formula & space group & system & functional & remark & result \\
\hline
orthorhombic Lu₃FeO₆ & Cmc2₁ & (130)-oriented surface, from the bulk band edges & ML-DFT (r2SCAN) & - & ionization potential 5.45 eV \\
rhombohedral ZrTi₂CrF₁₂ & R3̄m & - & ML-r2SCAN+U & - & bulk modulus 63 GPa \\
tetragonal Ba₅Sb₃F & I4/mcm & interstitial F diffusion, ion charge: -1, path: the easiest & ML-HSE06 on a learned potential's paths & - & migration barrier 0.61 eV \\
rhombohedral CuAlO₂(011̄2)/trigonal SiO₂(101̄0) & - & - & ML-r2SCAN+rVV10 with HSE06 band edges & - & valence offset (film less substrate) 3.04 eV \\
HfH₂/Ga₂AsSb(001) interface & - & - & ML-DFT (r2SCAN) & - & interface energy 0.77 J/m² \\
tetragonal HfMnFeAs₂P₂ & P4̄m2 & - & ML-DFT (r2SCAN) & - & estimated band gap 0.00 eV \\
rhombohedral Sc₆Mn₅C₂Se₃S₉ & R3m & - & ML-hybrid DFT (HSE06) & - & estimated band gap 0.32 eV \\
monoclinic FePdP₆ & C2/m & - & ML-hybrid DFT (HSE06) & - & estimated band gap 0.05 eV \\
Si0.96875Sn0.03125/Ge0.9375Sn0.0625 on Si(001) & - & - & ML-HSE06 + spin-orbit coupling & this method failed a lab check & hole barrier from the first layer into the second -1.06 eV \\
YScO₃/PbGeO₃ heterojunction (substrate: SrTiO₃(001)) & - & - & an ML model of a dielectric-dependent hybrid + spin-orbit coupling & this method failed a lab check & hole barrier from the first layer into the second -0.82 eV \\
monoclinic Pt₅Cu & C2/m & - & ML-DFT (r2SCAN) & - & plasma frequency 5.80 eV \\
ScAu/O-terminated diamond(111) interface & - & - & ML-r2SCAN with HSE06 band edges & this method failed a lab check & electron barrier 4.02 eV \\
In0.5625Ga0.4375As/Si on GaAs(110) & - & - & ML-HSE06 + spin-orbit coupling & this method failed a lab check & hole barrier from the first layer into the second 0.36 eV \\
monoclinic Y₆P₃SeS₂ & C2/m & single Y ↔ S site swap, charge: 0 & ML-r2SCAN+rVV10 & - & energy to exchange two nearby atoms 7.47 eV \\
orthorhombic RbNiPO₄ & Pna2₁ & - & ML-r2SCAN+U and HSE06 & - & electronic permittivity 2.55 \\
CdSSe (Se fraction 0.8125)/In₀.₁₂₅Al₀.₈₇₅As₀.₃₇₅Sb₀.₆₂₅ heterojunction (substrate: GaP₀.₃₇₅Sb₀.₆₂₅(001)) & - & - & ML-HSE06 + spin-orbit coupling & this method failed a lab check & electron barrier from the first layer into the second 1.06 eV \\